Estimates from a network trained on simulations for possibly hypothetical materials

Zr2N (R-3m), (10-14) surface; ML-r²SCAN; vacuum work function: 3.30 eV
amorphous Be0.6N0.4O1.6 on GaN; ML-r²SCAN with hybrid band edges (remark: a learned potential made the glass; this method failed a lab check); conduction-edge offset (Be0.6N0.4O1.6 minus GaN): 2.62 eV
junction between BaTixGe1−xO3 (x = 0.5) and BaZrO3 (substrate: KTa0.75Sb0.25O3(001)); an ML model of a dielectric-dependent hybrid+SOC (remark: this method failed a lab check); valence band offset of BaTi0.5Ge0.5O3 with respect to BaZrO3: 0.46 eV
junction between GaP and InxGa1−xAs (x = 0.125) (substrate: InP(001)); ML-HSE06+SOC (remark: this method failed a lab check); conduction band offset of In0.125Ga0.875As with respect to GaP: -0.23 eV
monolayer h-BN on ZrSiSe; ML-r²SCAN+rVV10; rigid work of separation: 0.27 J/m2
TaN-terminated ε-Fe2N-structured Ta2N (10−11)–Al (111) interface; ML-r²SCAN+rVV10 (remark: this method failed a lab check); work of separation: 2.37 J/m2
1L-WSi2N4 contacted by Ti2CCl2; ML-r²SCAN+rVV10 with HSE06 band edges (remark: this method failed a lab check); n-SBH: 2.00 eV
NbZn3/4H-SiC (0001) Schottky junction; ML-r²SCAN; energy per unit interface area: 1.70 J/m2